Zr8Al4Fe9Ir3 in Fmmm
functional: ML-r2SCAN meta-GGA
resistivity ρ at 300 K: 98 uOhm cm

La5Sn11 in Immm, #71
functional: ML-r2SCAN meta-GGA
Drude plasma energy ħΩ_p: 3.34 eV

ZnO in F-43m, interstitial Cu, in the growth that favours it most
functional: ML-r2SCAN with HSE06 band edges
remark: further charges may be stable
midgap formation energy: 1.97 eV

Pb in Fm-3m, dilute Ti solute
functional: ML-r2SCAN meta-GGA
ΔH_sol (elemental solute reference): 0.80 eV

platinum ditelluride (PtTe2) in Cmce, #64, (210) facet
functional: ML-r2SCAN meta-GGA
surface energy γ: 0.40 J m⁻²

Ni3Sb2 in P3
functional: ML-r2SCAN+rVV10
predicted band gap: 0.00 eV

tetragonal double perovskite Sr2GaSbO6, F on the O site, optimal growth conditions for forming the defect
functional: ML-r2SCAN with HSE06 band edges
remark: further charges may be stable
midgap formation energy: -0.14 eV

Nb6Mn5Fe(112) slab in Immm, #71
functional: ML-r2SCAN meta-GGA
surface energy γ: 2.68 J m⁻²